Estimates for ideal, clean interfaces

1. I4/mcm Mo5Ge3(100) on Fm-3m SrSe(100): surrogate r2SCAN+rVV10 (remark: this method failed a lab check: work of separation) work of separation 1.1 J/m²
2. Im-3m W(110) on Pna21 ZnGeN2(010): surrogate r2SCAN+rVV10 (remark: this method failed a lab check: work of separation) work of separation 3.3 J/m²
3. cubic InAs(110)/tetragonal ZnSnSb$_2$(110): surrogate r2SCAN+rVV10 work of separation 1.3 J/m²
4. cubic Nb(110)/tetragonal CuBS$_2$(101): surrogate r2SCAN+rVV10 (remark: this method failed a lab check: work of separation) work of separation 2.8 J/m²